# A fitted model's guesses for materials that may not exist (not simulated directly)

ML-r2SCAN+rVV10 predicts that the tetragonal Sr4As2O(101)/SiO2(001) [P4_12_12] interface (remark: this method failed a lab check) has a work of separation W_sep of 2.49 J/m².
ML-r2SCAN+rVV10 gives In2MgK2Cs2As4 (Pccm) a G of 11.8 GPa.
ML-r2SCAN+rVV10 predicts that AlZn2NaTe4 (I-42m) has a m_e* of 0.171 mₑ.
ML-r2SCAN predicts that V2Zr2C3 (C2/m) has an estimated bandgap energy of 0.00 eV.
ML-HSE06 predicts that AgBi3SiS7 (Pbcn) has an estimated bandgap energy of 1.82 eV.
ML-r2SCAN predicts that melt-quenched amorphous 29.4Ta2O5·29.4Al2O3·41.3SiO2 (remark: a learned potential made the glass) has an estimated bandgap energy with band tails included of 3.77 eV.
ML-r2SCAN+rVV10 gives BiAgSrBa (F-43m) an enthalpy of formation of -0.74 eV atom⁻¹.
ML-r2SCAN predicts that Sn6CaSr2 (C2/m) has a ρ(300 K) of 59 μΩ·cm.